Calculated results with some random noise added

## zircon-type ZrSiO₄ [No. 141], diffusion of interstitial Mn, q = +3, unpaired electrons: 4
approximate HSE results
migration energy along [0 0 1]: 0.3 eV